These calculated values have been blurred a little, so none is exact

Within approximate HSE06, Ge on the Si site beside B substituting for Si in 4H-SiC (P63mc) is found to have an energy of the 0/-1 transition below the conduction band bottom of 2.26 eV.
Within approximate HSE06, Sn on the Si site next to a V_Si vacancy in diamond cubic Si (Fd-3m) is found to have a transition level above valence band (-1/-2) of 0.88 eV.